Surrogate-model predictions

Within ML-estimated r2SCAN, migration of the arsenic interstitial in zinc-blende GaP (+2 charge state) is found to have a migration barrier of 1.12 eV.
Migration of the titanium interstitial in 4H-SiC (+4 charge state) was studied in surrogate r2SCAN, where its migration barrier equals 2.5 eV.
Within ML-estimated r2SCAN, V(Zn)-mediated Mo(Zn) diffusion in zinc-blende ZnTe (-1 charge state) is found to have a migration barrier of 1.51 eV.